Machine-learning estimates, not calculations

Task: estimate the estimated r2SCAN+rVV10 result for Fm-3m HfN(100) on Pbcn W2C(111).
Answer: work of separation W_sep 3.38 J m-2

Task: estimate the estimated r2SCAN+rVV10 result for Im-3m Fe(111) on Fm-3m PtSn2(111).
Answer: work of separation W_sep 2.41 J m-2

Task: estimate the estimated r2SCAN+rVV10 result for fcc Ag(111)/C15 ZrW2(110).
Answer: work of separation W_sep 3.05 J m-2

Task: estimate the estimated r2SCAN+rVV10 result for AgMg(110) on IrSi(011) (MnP structure) (remark: this method has passed no lab check, and failed one on pairs that react).
Answer: work of separation W_sep 2.49 J m-2

Task: estimate the estimated r2SCAN+rVV10 result for cubic PrB6(111)/tetragonal NbP(101).
Answer: work of separation W_sep 1.95 J m-2

Q: What does estimated r2SCAN+rVV10 give for hexagonal Cr2AlC(0001)/L12 ScRh3(111)?
A: The work of separation W_sep is 5.39 J m-2.

Q: What does estimated r2SCAN+rVV10 give for bcc V(110)/tetragonal V3B2(100)?
A: The work of separation W_sep is 5.85 J m-2.

Q: What does estimated r2SCAN+rVV10 give for tetragonal Ta2Se(001)/cubic SnTe(100) (remark: this method failed a lab check: work of separation)?
A: The work of separation W_sep is 0.42 J m-2.

Task: estimate the estimated r2SCAN+rVV10 result for Pbcn FeAl3Si2(100) on I4/mmm La2BiO2(103).
Answer: work of separation W_sep 1.34 J m-2

Q: What does estimated r2SCAN+rVV10 give for fcc Pd(111)/rhombohedral ZnPdF6(01-12) (remark: this method failed a lab check: work of separation)?
A: The work of separation W_sep is 1.2 J m-2.

Task: estimate the estimated r2SCAN+rVV10 result for R-3c Ti2O3(0001) on I4/mcm Zr2Ni(110).
Answer: work of separation W_sep 3.79 J m-2

Q: What does estimated r2SCAN+rVV10 give for C15 MgCu2(111)/tetragonal Ca3BN3(110) (remark: this method failed a lab check: work of separation)?
A: The work of separation W_sep is 1.67 J m-2.

Task: estimate the estimated r2SCAN+rVV10 result for cubic HoTl(100)/monoclinic TiS3(001) (remark: this method failed a lab check: work of separation).
Answer: work of separation W_sep 3.26 J m-2

Q: What does estimated r2SCAN+rVV10 give for fcc Au(111)/fcc Pd(111)?
A: The work of separation W_sep is 2.92 J m-2.

Task: estimate the estimated r2SCAN+rVV10 result for P-6m2 WN(0001) on Pca21 ZrO2(210) (remark: this method failed a lab check: work of separation).
Answer: work of separation W_sep 2.11 J m-2

Q: What does estimated r2SCAN+rVV10 give for Cmcm HfGe2(010) on Pm-3m SrMg(100)?
A: The work of separation W_sep is 2.02 J m-2.

Task: estimate the estimated r2SCAN+rVV10 result for Fm-3m CaF2(111) on F-43m BAs(111)A.
Answer: work of separation W_sep 0.32 J m-2

Q: What does estimated r2SCAN+rVV10 give for cubic NbC(100)/monoclinic Ni3Sn4(20-1)?
A: The work of separation W_sep is 1.67 J m-2.

Task: estimate the estimated r2SCAN+rVV10 result for fcc Cu(111)/tetragonal Nb4N5(100).
Answer: work of separation W_sep 2.13 J m-2

Task: estimate the estimated r2SCAN+rVV10 result for hexagonal Pt2B(0001)/rhombohedral CuRhO2(10-14) (remark: this method failed a lab check: work of separation).
Answer: work of separation W_sep 1.54 J m-2

Q: What does estimated r2SCAN+rVV10 give for β-BaCu4S3(010)/cubic Li2S(111)?
A: The work of separation W_sep is 0.53 J m-2.

Q: What does estimated r2SCAN+rVV10 give for fcc Au(100)/rhombohedral Ba2BiSbO6(10-14) (remark: this method failed a lab check: work of separation)?
A: The work of separation W_sep is 0.85 J m-2.

Q: What does estimated r2SCAN+rVV10 give for orthorhombic Ta5B6(010)/C15 MgCu2(100)?
A: The work of separation W_sep is 3.95 J m-2.

Task: estimate the estimated r2SCAN+rVV10 result for fluorite-type PtIn2(111)/cubic NdB6(111).
Answer: work of separation W_sep 1.14 J m-2

Q: What does estimated r2SCAN+rVV10 give for the TiSi-terminated Ti5Si3(10−11)–CuAu(101) interface (remark: this method has passed no lab check, and failed one on pairs that react)?
A: The work of separation W_sep is 3.16 J m-2.

Task: estimate the estimated r2SCAN+rVV10 result for cubic V3Sb(110)/hexagonal Zn(0001).
Answer: work of separation W_sep 3.9 J m-2

Task: estimate the estimated r2SCAN+rVV10 result for cubic TlBr(110)/orthorhombic SrHfO3(001).
Answer: work of separation W_sep 0.98 J m-2

Q: What does estimated r2SCAN+rVV10 give for cubic BaNbO3(100)/fcc Al(110)?
A: The work of separation W_sep is 1.4 J m-2.

Q: What does estimated r2SCAN+rVV10 give for α-MoB(001)/CrB-type TaB(001)?
A: The work of separation W_sep is 4.94 J m-2.

Q: What does estimated r2SCAN+rVV10 give for the TiAl-terminated Ti3AlC(001)–Pt3Sn(111) interface (remark: this method has passed no lab check, and failed one on pairs that react)?
A: The work of separation W_sep is 3.94 J m-2.

Q: What does estimated r2SCAN+rVV10 give for orthorhombic Y3TaO7(100)/monoclinic Cu2SnS3(010)?
A: The work of separation W_sep is 1.01 J m-2.

Task: estimate the estimated r2SCAN+rVV10 result for rhombohedral Bi(01-12)/orthorhombic CsCuO(110) (remark: this method failed a lab check: work of separation).
Answer: work of separation W_sep 0.28 J m-2